Estimates from a network trained on simulations for possibly hypothetical materials (not simulated directly).

ML-r²SCAN with HSE06 band edges run on La3AgSiS7 (P6_3, No. 173), Sr substitutional on Ag, in the growth environment that most promotes this defect (remark: further charges may be stable) finished: midgap formation energy = 1.79 eV